Surrogate-model predictions

- P42/mnm TiO2 (100)/Cmc21 Mg2PN3 (100): ML-estimated r²SCAN+rVV10 separation work 0.83 J m-2
- P42/mnm RuO2(100) on P63mc BeO(11-20): ML-estimated r²SCAN+rVV10 (remark: this method failed a lab check: work of separation) separation work 0.4 J m-2
- Pnma PtSi(100) on Fdd2 Y3Ge5(011): ML-estimated r²SCAN+rVV10 separation work 2.4 J m-2
- P6/mmm ThNi2 (10-10)/P63/mmc MoTe2 (0001): ML-estimated r²SCAN+rVV10 (remark: this method failed a lab check: work of separation) separation work 1.41 J m-2
- Pm-3m ThTe (110)/Pnma BaCO3 (001): ML-estimated r²SCAN+rVV10 (remark: this method failed a lab check: work of separation) separation work 0.91 J m-2
- I-42m Cu2CdSiTe4 (103)/P63/mmc LiO (0001): ML-estimated r²SCAN+rVV10 separation work 0.52 J m-2
- I4/mcm Zr2Ni (101)/Cmcm AgCuS (100): ML-estimated r²SCAN+rVV10 (remark: this method failed a lab check: work of separation) separation work 2.99 J m-2
- Fm-3m LiBr (100)/Fd-3m ZnRh2O4 (100): ML-estimated r²SCAN+rVV10 separation work 0.81 J m-2
- P63/mmc AlTi4N3 (0001)/C2/m Zn2V2O7 (021): ML-estimated r²SCAN+rVV10 (remark: this method failed a lab check: work of separation) separation work 4.16 J m-2
- Im-3m W (110)/P42/mnm RuO2 (101): ML-estimated r²SCAN+rVV10 separation work 4.69 J m-2
- P63/mmc MnSb(10-10) on Pmc21 InGaN2(100) [wurtzite (11-20)]: ML-estimated r²SCAN+rVV10 (remark: this method failed a lab check: work of separation) separation work 1.49 J m-2
- P63/mmc Sr (0001)/Fd-3m LuIr2 (110): ML-estimated r²SCAN+rVV10 separation work 2.71 J m-2
- Fm-3m LaSe (100)/Fm-3m Ag (111): ML-estimated r²SCAN+rVV10 separation work 1.28 J m-2
- Imm2 Cu2GeTe3 (101)/P-3m1 Sb2Te (0001): ML-estimated r²SCAN+rVV10 separation work 0.56 J m-2
- Cmcm Nb2B3 (010)/R-3 Mo3Te4 (10-11): ML-estimated r²SCAN+rVV10 separation work 2.3 J m-2
- IrO2 (100) covered by Mo (110): ML-estimated r²SCAN+rVV10 (remark: this method has passed no lab check, and failed one on pairs that react) ideal work of separation (W_sep) 4.62 J m-2
- Im-3m Li (110)/Cmce FeSi2 (110): ML-estimated r²SCAN+rVV10 (remark: this method failed a lab check: work of separation) separation work 2.32 J m-2
- P-6m2 TaN (10-11)/Pnma PtGe (001): ML-estimated r²SCAN+rVV10 separation work 3.57 J m-2
- R-3m PdCoO2(0001) on Pm-3m CoAl(100): ML-estimated r²SCAN+rVV10 separation work 5.14 J m-2
- P2/c ScNbO4 (110)/Cmcm CaPtO3 (110): ML-estimated r²SCAN+rVV10 separation work 2.55 J m-2
- Cmcm Zr3AlN (001)/F-43m CdS (110): ML-estimated r²SCAN+rVV10 (remark: this method failed a lab check: work of separation) separation work 2.05 J m-2
- I41/amd Mo2N (001)/P4/nmm LaOF (001): ML-estimated r²SCAN+rVV10 (remark: this method failed a lab check: work of separation) separation work 1.16 J m-2
- Fm-3m PtIn2 (110)/Fm-3m Ir2P (110): ML-estimated r²SCAN+rVV10 separation work 2.63 J m-2
- Fm-3m La (100)/P-1 HfZrO4 (001) [baddeleyite (001)]: ML-estimated r²SCAN+rVV10 (remark: this method failed a lab check: work of separation) separation work 2.43 J m-2